{"formula": "PbTiO3(100) [P4mm] contacted by Pd2Si(0001) [P-62m]", "xc": "ML-r2SCAN+rVV10 with HSE06 band edges", "remark": "this method failed a lab check", "electron barrier height [eV]": 0.56}
{"formula": "Sb2SiSe5", "sg": "P1", "xc": "ML-r2SCAN+rVV10", "E_f [eV/atom]": -0.32}
{"formula": "AlAs0.75Sb0.25/In0.125Al0.125Ga0.75As0.9375Sb0.0625 on GaAs(001)", "xc": "ML-HSE06 + spin-orbit coupling", "remark": "this method failed a lab check", "valence-band offset (AlAs0.75Sb0.25 minus In0.125Al0.125Ga0.75As0.9375Sb0.0625) [eV]": -0.18}
{"formula": "C3H7CdNO6", "sg": "Pna21", "xc": "ML-r2SCAN+rVV10", "electron effective mass m* [m₀]": 4.9}